CuCo₃Ti₄ (Pmmm) by ML-r2SCAN -> formation energy -0.30 eV/atom
Al₂PtMn₂B₂(001) slab (P4mm) by ML-r2SCAN -> surface energy 1.69 J/m2
LiI (100) on an AgCl (100) substrate, fit 2 by ML-r2SCAN+rVV10 (remark: this method failed a lab check) -> work of separation 0.49 J/m²
Cs2MoS4 (Pnma), (101) surface, from the bulk band edges by ML-HSE06 -> ionization energy 5.98 eV
Ni₃CuMgN₆O₂₀ (P2₁/c) by ML-r2SCAN+U (remark: without LO-TO splitting) -> highest zone-center phonon frequency 1502 cm-1
TiNa₂S₃ (R-3) by ML-HSE06 (remark: without LO-TO splitting) -> highest zone-center phonon frequency 373 cm-1
amorphous Al₂O₃-Y₂O₃-HfO₂ (molar ratio 84.8:5.7:9.5) by ML-r2SCAN with HSE06's shift (remark: a learned potential made the glass; this method failed a lab check) -> estimated Tauc gap 5.87 eV
Zr3Ta4Ge13Ru18 (R-3m) by ML-r2SCAN (remark: without LO-TO splitting) -> highest zone-center phonon frequency 296 cm-1